These calculated values have been blurred a little, so none is exact

At the approximate hybrid DFT (HSE06) level, N on O's site next to Y on Zr's site in ZrSiO4 (space group I41/amd) shows a binding energy (positive if they attract) (N_O(-1) + Y_Zr(-1) → N_O–Y_Zr(-2)) of -0.71 eV.
At the approximate hybrid DFT (HSE06) level, the F-Nb pair (FO–NbHf) in monoclinic HfO₂ (space group P2₁/c) shows a binding energy (positive if they attract) (F_O(+1) + Nb_Hf(0) → F_O–Nb_Hf(+1)) of 0.32 eV.
According to approximate hybrid DFT (HSE06), the C-Sn pair (CO–SnIn) in c-In₂O₃ has a binding energy (positive if they attract) (Fermi level at the conduction band's bottom) of 0.65 eV.
At the approximate hybrid DFT (HSE06) level, the Cl-Mo pair (ClS–MoW) in 2H-WS₂ (space group P6₃/mmc) shows a binding energy (positive if they attract) (Cl_S(0) + Mo_W(0) → Cl_S–Mo_W(0)) of 0.21 eV.
According to approximate hybrid DFT (HSE06), the F-P pair (FS–PS) in molybdenite (MoS₂) (space group P6₃/mmc) has a binding energy (positive if they attract) (F_S(+1) + P_S(-1) → F_S–P_S(0)) of 0.3 eV.
At the approximate hybrid DFT (HSE06) level, Ca on Al's site next to Hf on Al's site in α-Al2O3 (space group R-3c) shows a binding energy (positive if they attract) (Ca_Al(+1) + Hf_Al(+1) → Ca_Al–Hf_Al(+2)) of 0.35 eV.
According to approximate hybrid DFT (HSE06), the Cd-Li pair (CdGa–LiGa) in GaN (gallium nitride) (remark: the host may rearrange around Cd_Ga–Li_Ga(+1)) has a binding energy (positive if they attract) (Cd_Ga(0) + Li_Ga(+1) → Cd_Ga–Li_Ga(+1)) of 0.75 eV.
According to approximate hybrid DFT (HSE06), the B-Y pair (BSi–YHf) in hafnon (HfSiO₄) has a binding energy (positive if they attract) (B_Si(0) + Y_Hf(-1) → B_Si–Y_Hf(-1)) of 0.16 eV.